These calculated values have been blurred a little, so none is exact.

The approximate HSE06 dopant energy at the interface relative to that in bulk In$_{0.5}$Al$_{0.5}$As for the C-on-As or C-on-P substitutional defect at the interface of In$_{0.5}$Al$_{0.5}$As on (001) InP (2D concentration of 1.43×10¹⁴ atoms per cm²) is 0.28 eV.
Applied to He migration by the interstitial mechanism in HfO2 (Pca21, polar orthorhombic, charge 0), approximate r2SCAN gives the [0 0 1] migration barrier as 1.19 eV.
Next is Cd in place of Al or Ga at the interface of Al0.5Ga0.5As on GaAs(001) (1.56×10¹⁴ per cm²), where approximate r2SCAN puts the partitioning energy (bulk Al$_{0.5}$Ga$_{0.5}$As minus bulk GaAs) at 0.01 eV.
In approximate r2SCAN, the activation energy for diffusion (E$_a$) associated with vacancy-assisted diffusion of substitutional palladium on copper sites in fcc Cu is 2.22 eV.
In the case of the carbon-zirconium pair ($\mathrm{C_{O}}$–$\mathrm{Zr_{Ga}}$) in beta-Ga$_2$O$_3$ (C2/m), the metastable (+2/+3) CTL below the CBM from approximate HSE06 is about 2.50 eV.
The approximate HSE06 number for the metastable (-3/-2) CTL below the CBM of the gallium-silicon pair ($\mathrm{Ga_{Al}}$–$\mathrm{Si_{Al}}$) in corundum (Al$_2$O$_3$) (remark: some electrons of Ga_Al–Si_Al(-3) may be the host's own) is 1.56 eV.
